ML estimates (not calculations):

With ML-r2SCAN meta-GGA, we obtain for MgAl4Zn3PdPt3 (Cmcm) a formation energy of -0.7 eV per atom.